Values estimated by a neural network for known or invented materials (not calculations)

| formula | symmetry | case | theory | diffusion barrier [eV] |
|---|---|---|---|---|
| CaF2 | P42/mnm | F migration by the vacancy mechanism, charge: -1, path: the easiest | ML-HSE06 on a learned potential's paths | 0.29 |
| NbS3 | P21/m | V_S migration, path: the easiest | ML-r2SCAN+rVV10 on a learned potential's paths | 0.87 |
| Ag3(NO3)2(N3) | Cmc21 | Ag migration by the vacancy mechanism, charge: 1, path: the easiest | ML-HSE06 on a learned potential's paths | 0.29 |
| Hf3Te4 | C2/m | V_Te migration, path: the easiest | ML-r2SCAN on a learned potential's paths | 1.65 |
| CoPt3 | Pm-3m | V_Pt migration, path: the easiest | ML-r2SCAN on a learned potential's paths | 1.37 |
| apatite Ca5(PO4)3F | - | F hopping between interstitial positions, ion charge: -1, path: the easiest | ML-r2SCAN on a learned potential's paths | 0.05 |
| AgScSnSeS2 | Cmcm | Sc hopping between interstitial positions, ion charge: 2, path: the easiest | ML-r2SCAN+rVV10 on a learned potential's paths | 1.23 |
| NH4SbO2 | P21/c | V_O migration, ion charge: -2, path: the easiest | ML-r2SCAN on a learned potential's paths | 0.75 |
| VPt3Zn2 | P4/mmm | Pt hopping between interstitial positions, path: the easiest | ML-r2SCAN on a learned potential's paths | 0.52 |
| Sc2CrTeO8 | Cmmm | V_Cr migration, ion charge: 2, path: the easiest | ML-HSE06 on a learned potential's paths | 2.41 |
| ordered inverse spinel Zn2SnO4 | P4322 | Zn hopping between interstitial positions, ion charge: 2, path: the easiest | ML-HSE06 on a learned potential's paths | 0.36 |
| Al3Zn2CoTcPd2 | R3m | V_Tc migration, path: the easiest | ML-r2SCAN on a learned potential's paths | 2.50 |